These calculated values have been blurred a little, so none is exact

Compound & Symmetry & System & Method & Result \\
\hline
monoclinic zirconium oxide & P2_1/c & Ag_i diffusion, charge state +2, unpaired electrons: 1 & approximate r2SCAN & migration barrier (in all three dimensions) 2.9 eV \\
orthorhombic disilicon dinitride oxide & Cmc2_1 & P_i diffusion, charge state -1 & approximate r2SCAN & migration barrier (along [0 0 1]) 1.88 eV \\